Estimates, from a fitted model

Columns: ML-estimated Debye temperature Θ_D [K]; ML-estimated thermal conductivity λ [W/(m K)]; ML-estimated T_m [K]; ML-estimated formation enthalpy [eV/at.]; ML-estimated highest phonon frequency [cm⁻¹]
SAlNi2: 333 17.3 1312 -0.64 390
LuFe0.96Ni1.04B2 (I4/mmm): 431 21.5 1683 -0.53 650
Mn2SbNi: 276 13.7 1294 -0.24 240
Sr2CuTe0.26W0.74O6: 374 2.28 1881 -2.43 850
Ni6Ti6C (Fd-3m): 436 3.64 1632 -0.48 570
Zr4Pt2O: 204 2.28 1994 -1.55 400
EuSbO: 224 2.62 1584 -2.17 380
Gd3Pb13Ni4: 161 15.5 954 -0.27 170